Values estimated by a neural network for materials that may not exist (not first-principles results).

When the SiGe(110)/RhTe interface is calculated with ML-r²SCAN with HSE06 band edges (remark: this method failed a lab check), the Schottky barrier Φp is 0.27 eV.
We ran ML-r²SCAN with HSE06 band edges on the Si(111)/HfNi₂Ga interface (remark: this method failed a lab check) and found that its Schottky barrier Φp is 0.69 eV.
When the Ge(001)/NiGa interface is calculated with ML-r²SCAN with HSE06 band edges (remark: this method failed a lab check), the Schottky barrier Φp is 0.08 eV.
We ran ML-r²SCAN with HSE06 band edges on YGe on O-terminated diamond(111) (remark: this method failed a lab check) and found that its Schottky barrier Φp is 1.50 eV.
We ran ML-r²SCAN with HSE06 band edges on the AlGaN₂(0001̄)/Sn interface (remark: this method failed a lab check) and found that its Schottky barrier Φp is 1.94 eV.
When the GaSb(110)/NiP interface is calculated with ML-r²SCAN with HSE06 band edges (remark: this method failed a lab check), the Schottky barrier Φp is 0.17 eV.
When TiPt8 on Ge(110) is calculated with ML-r²SCAN with HSE06 band edges (remark: this method failed a lab check), the Schottky barrier Φp is 0.04 eV.
We ran ML-r²SCAN with HSE06 band edges on the β-Ga₂O₃(100)/YSn₃ interface (remark: this method failed a lab check) and found that its Schottky barrier Φp is 3.97 eV.
We ran ML-r²SCAN with HSE06 band edges on YIr on ZnSe(001) (remark: this method failed a lab check) and found that its Schottky barrier Φp is 1.75 eV.
When the AlSb(110)/Nb₃Sn interface is calculated with ML-r²SCAN with HSE06 band edges (remark: this method failed a lab check), the Schottky barrier Φp is 0.66 eV.
We ran ML-r²SCAN with HSE06 band edges on the Si(001)/BaSi₆ interface, with segregated La (remark: this method failed a lab check) and found that its Schottky barrier Φp is 0.83 eV.
When the AlGaN₂(0001)/WGe₂ interface is calculated with ML-r²SCAN with HSE06 band edges (remark: this method failed a lab check), the Schottky barrier Φp is 2.29 eV.